ML estimates for materials that may not exist (not calculations):

* junction between In0.25Ga0.75As0.3125Sb0.6875 and GaAsSb (93.75% Sb) on InSb(001): ML-HSE06+SOC (remark: this method failed a lab check) barrier height for electrons going from the first layer to the second layer 0.2 eV
* junction between Cd0.1875Mg0.8125S0.6875Te0.3125 and HgMgS (56.25% Hg) on InP(001): ML-HSE06+SOC (remark: this method failed a lab check) barrier height for electrons going from the first layer to the second layer -1.2 eV
* junction between InAlAs (81.25% In) and In0.125Ga0.875As0.375Sb0.625 on GaAs(110): ML-HSE06+SOC (remark: this method failed a lab check) barrier height for electrons going from the first layer to the second layer 0.3 eV
* In0.4375Ga0.5625As/ZnS0.25Te0.75 on InP(001): ML-HSE06+SOC (remark: this method failed a lab check) barrier height for electrons going from the first layer to the second layer 1.0 eV
* In0.0625Al0.9375As/Si0.4375Ge0.5Sn0.0625 on GaAs(001): ML-HSE06+SOC (remark: this method failed a lab check) barrier height for electrons going from the first layer to the second layer -0.1 eV
* In0.4375Al0.5625As/Al0.4375Ga0.5625As on AlAs(001): ML-HSE06+SOC (remark: this method failed a lab check) barrier height for electrons going from the first layer to the second layer 0.2 eV
* junction between GaAsP (50% P) and AlAsP (12.5% P) on Al0.6875Ga0.3125P(001): ML-HSE06+SOC (remark: this method failed a lab check) barrier height for electrons going from the first layer to the second layer -0.6 eV
* junction between Ge and SiGe (96.875% Ge) on Si(001): ML-HSE06+SOC (remark: this method failed a lab check) barrier height for electrons going from the first layer to the second layer 0.0 eV
* junction between In0.8125Ga0.1875As0.0625P0.9375 and InAlAs (25% In) on GaAs(001): ML-HSE06+SOC (remark: this method failed a lab check) barrier height for electrons going from the first layer to the second layer 0.3 eV
* junction between InGaAs (12.5% In) and In0.1875Al0.5Ga0.3125As0.375P0.625 on Ge(110): ML-HSE06+SOC (remark: this method failed a lab check) barrier height for electrons going from the first layer to the second layer 0.3 eV
* junction between In0.75Ga0.25As0.8125Sb0.1875 and InGaSb (50% In) on In0.25Al0.75Sb(001): ML-HSE06+SOC (remark: this method failed a lab check) barrier height for electrons going from the first layer to the second layer 0.7 eV
* junction between GaAs and InAsP (93.75% P) on In0.125Al0.875As(001): ML-HSE06+SOC (remark: this method failed a lab check) barrier height for electrons going from the first layer to the second layer -0.1 eV
* junction between ZnSe and SiGe (75% Ge) on Si0.625Ge0.375(001): ML-HSE06+SOC (remark: this method failed a lab check) barrier height for electrons going from the first layer to the second layer 0.0 eV
* junction between GaSb and InAlSb (87.5% In) on GaSb(110): ML-HSE06+SOC (remark: this method failed a lab check) barrier height for electrons going from the first layer to the second layer 0.0 eV
* junction between AlAsP (56.25% P) and InGaP (87.5% In) on In0.3125Al0.6875As(110): ML-HSE06+SOC (remark: this method failed a lab check) barrier height for electrons going from the first layer to the second layer -0.1 eV
* In0.5Al0.5As0.875P0.125/GaP on GaAs0.5625Sb0.4375(110): ML-HSE06+SOC (remark: this method failed a lab check) barrier height for electrons going from the first layer to the second layer -0.3 eV
* junction between In0.5625Al0.4375As0.9375Sb0.0625 and InAlP (75% In) on InP(001): ML-HSE06+SOC (remark: this method failed a lab check) barrier height for electrons going from the first layer to the second layer 0.2 eV
* junction between AlAsP (43.75% P) and In0.125Al0.75Ga0.125As on Al0.1875Ga0.8125As(001): ML-HSE06+SOC (remark: this method failed a lab check) barrier height for electrons going from the first layer to the second layer 0.3 eV
* junction between GaSb and InAlP (31.25% In) on GaAs(001): ML-HSE06+SOC (remark: this method failed a lab check) barrier height for electrons going from the first layer to the second layer -0.2 eV
* junction between In0.6875Ga0.3125As0.75P0.25 and In0.125Al0.75Ga0.125Sb on InP(001): ML-HSE06+SOC (remark: this method failed a lab check) barrier height for electrons going from the first layer to the second layer 0.8 eV
* junction between InGaAs (93.75% In) and In0.6875Al0.3125As0.875Sb0.125 on InAs(001): ML-HSE06+SOC (remark: this method failed a lab check) barrier height for electrons going from the first layer to the second layer 0.4 eV
* Al0.6875Ga0.3125As/GaAs0.6875P0.3125 on GaAs0.0625P0.9375(001): ML-HSE06+SOC (remark: this method failed a lab check) barrier height for electrons going from the first layer to the second layer 0.3 eV
* junction between AlAsSb (56.25% Sb) and ZnSe on GaAs(110): ML-HSE06+SOC (remark: this method failed a lab check) barrier height for electrons going from the first layer to the second layer 0.1 eV
* junction between InGaP (50% In) and In0.9375Ga0.0625As0.25P0.75 on GaAs(001): ML-HSE06+SOC (remark: this method failed a lab check) barrier height for electrons going from the first layer to the second layer -0.4 eV